The ML-estimated characteristic Debye temperature of CGaMn2Y is on the order of 552 K.
For comparison, the samarium sulfide SmS$_{2}$ has an ML-estimated θ_D of 300 kelvin.
CdEr$_{3}$H$_{2}$In$_{3}$O$_{11}$ sample notes — ML-estimated Debye temperature θ_D should be 360 kelvin.
Among its properties, the barium calcium phosphide Ba$_{2}$CaP$_{2}$ has an ML-estimated characteristic Debye temperature of 289 kelvin.
A: CdPd2Zr has an ML-estimated Debye temperature θ_D of 240 K.
Example 2.3. GeBi2 has an ML-estimated Debye temperature θ_D of 140 K.
Hi all, just a reminder that the ML-estimated Debye temperature of the titanium germanide Ti$_{14}$Ge$_{51}$ is 410 K.
Summary
NaNi2Se2
ML-estimated Debye temperature: 260 kelvins
Lab notebook, p. 12: NaAgZrTe3, ML-estimated characteristic Debye temperature = 154 K
Actually the ML-estimated Debye θ of PrP12Rh4 is 450 kelvin.
Answer: the room-temperature ML-estimated Debye temperature θ_D of SrCr2P2 is 390 K.